Estimates, from a fitted model

Right, the ML-estimated transverse speed of sound of Ti2MnC is 4.14 km/s.